RuB2 on ZnO(0001); ML-r²SCAN with HSE06 band edges (remark: this method failed a lab check); n-type Schottky barrier -0.71 eV